Estimates from a network trained on simulations for possibly hypothetical materials.

## Ac2BaGe2O8 (space group Cm, no. 8)
ML-r2SCAN results
shear modulus: 35.2 GPa

## LiGaTi2O6 (space group Cm, no. 8), Ti self-interstitial
ML-HSE06 results
remark: further charges may be stable
transition level above valence band (0/-1): 4.28 eV

## ZrWTeO8 (space group C2, no. 5)
ML-r2SCAN results
mean electron effective mass: 0.96 electron masses

## KTa0.75Nb0.25O3/BiAl0.5Sc0.5O3 heterojunction, pseudomorphic on La0.5Bi0.5ScO3(001)
an ML model of a dielectric-dependent hybrid with spin–orbit coupling results
remark: this method failed a lab check
hole barrier from the first layer into the second: -0.51 eV

## CaSn2S3 (space group P21/m, no. 11), S vacancy defect, in the growth that favours it most
ML-r2SCAN+rVV10 with HSE06 band edges results
remark: further charges may be stable
formation energy with Fermi level in mid gap: 1.51 eV

## orthorhombic PtO2 (010)/tetragonal Ga2Te5 (101)
ML-r2SCAN+rVV10 with HSE06 band edges results
valence offset (film less substrate): -0.78 eV

## LiAsF6 (space group R-3, no. 148), Si at the As position
ML-r2SCAN with HSE06 band edges results
remark: further charges may be stable
transition level above valence band (0/-1): 3.86 eV

## amorphous In81Ga14Te5 oxide
ML-r2SCAN+rVV10 results
remark: a learned potential made the glass
formation energy: -1.81 eV/atom

## Ba3CeMnS6 (space group R-3c)
ML-HSE06 results
estimated band gap: 1.53 eV

## La3Al2Si3 (space group Cmcm), (110) surface
ML-r2SCAN results
surface energy: 0.99 J/m²

## LaIn3S6(010) surface (space group P21/m, no. 11), from the bulk band edges
ML-HSE06 results
ionization potential: 6.86 eV

## amorphous hafnium-carbon-hydrogen (16 at.% Hf, 70 at.% C and 14 at.% H, 2.399 g/cc)
ML-r2SCAN+rVV10 results
remark: a learned potential made the glass
Young's modulus: 246 GPa

## MgBe7Ge8N16 (space group P1)
ML-r2SCAN+rVV10 and HSE06 results
electronic permittivity: 4.68

## a-ITZO (Sn:Zn:In = 44:36:20)
ML-r2SCAN results
remark: a learned potential made the glass
static dielectric constant: 15.0

## Gd7V2Mo2S4O14 (space group C2, no. 5)
ML-r2SCAN+U results
hole mass: 7.7 m_e

## amorphous Hf79Mg14Sr7 oxide
ML-r2SCAN+rVV10 results
remark: a learned potential made the glass
Young's modulus: 138 GPa

## Nb3Te4/GaSb (110) interface
ML-r2SCAN results
interface energy: 0.63 J/m²

## β-Al0.5In0.25Ga1.25O3/β-AlIn0.25Ga0.75O3 on β-Al0.5Ga1.5O3(001)
an ML model of a dielectric-dependent hybrid with spin–orbit coupling results
remark: this method failed a lab check
electron barrier from the first layer into the second: 0.35 eV

## Fe (110)/Y2O3 (110) interface
ML-r2SCAN+rVV10 results
remark: this method failed a lab check
work of separation: 1.54 J/m²

## Ba3Se2O7 (space group I-4m2, no. 119)
ML-r2SCAN+U results
bulk modulus: 53 GPa

## Ga (010)/W2C (111) interface
ML-r2SCAN+rVV10 results
remark: this method failed a lab check
work of separation: 2.85 J/m²

## iron-cobalt-hafnium metallic glass (61 at.% Fe, 22 at.% Co and 17 at.% Hf)
ML-r2SCAN results
remark: a learned potential made the glass
density: 9.70 g/cm³

## Cs2Bi2PuS6 (space group C2/m, no. 12), neutral S vacancy defect, S-rich
ML-r2SCAN+rVV10 results
formation energy: 1.67 eV

## MgCu4O8 (space group R-3m), neutral O vacancy, O-rich
ML-r2SCAN+U results
formation energy: 0.25 eV

## crystalline CuLu on amorphous HfO2 with 4.5 O/nm² between them
ML-r2SCAN results
remark: a learned potential made the glass; this method failed a lab check
effective work function: 3.47 eV

## NaCd6Al5P4Te8 (space group R3m, no. 160)
ML-HSE06 results
estimated band gap: 1.37 eV

## Ti2AlN/SiGe (110) interface
ML-r2SCAN results
interface energy: -0.30 J/m²

## Cr/CdTe (001) interface
ML-r2SCAN results
interface energy: 1.79 J/m²

## Ca2SeO6 (space group P42/mnm, no. 136)
ML-r2SCAN results
shear modulus: 45.9 GPa

## AlIn3Fe2Te3S6(001) surface (space group P-1, no. 2)
an ML model of the study of adsorption in HSE06+D4 (starting from r2SCAN+rVV10's structures) results
adsorption energy of H by HSE06+D4: -0.05 eV

## Sc2Zn (space group I4/mmm), (102) surface
ML-r2SCAN+rVV10 results
surface energy: 1.55 J/m²

## C14H14CdO8 (space group P-1, no. 2)
ML-r2SCAN results
estimated band gap: 3.10 eV